ML-r2SCAN predicts that the (210) surface of cubic ZrFeSn (space group No. 216) has a work function of 3.88 eV.

ML-r2SCAN predicts that the (11-20) surface of hexagonal Li7Ho2Ir4B6 (space group No. 188) has a work function of 2.82 eV.

ML-r2SCAN predicts that the (01-15) surface of rhombohedral iron carbide (Fe3C) (space group No. 167) has a work function of 4.40 eV.

ML-r2SCAN predicts that the (111) surface of cubic CeMgZn2 (space group No. 225) has a work function of 3.49 eV.

ML-r2SCAN predicts that the (0001) surface of rhombohedral MoRe2B6 (space group No. 166) has a work function of 4.43 eV.

ML-r2SCAN predicts that the (110) surface of tetragonal ScAuGa3 (space group No. 107) has a work function of 4.23 eV.

ML-r²SCAN+rVV10 predicts that the (0001) surface of trigonal NaAlTe4PdSe2 (space group No. 164) has a work function of 4.94 eV.

ML-r2SCAN predicts that the (011) surface of orthorhombic hafnium disilicide (HfSi2) (space group No. 70) has a work function of 4.59 eV.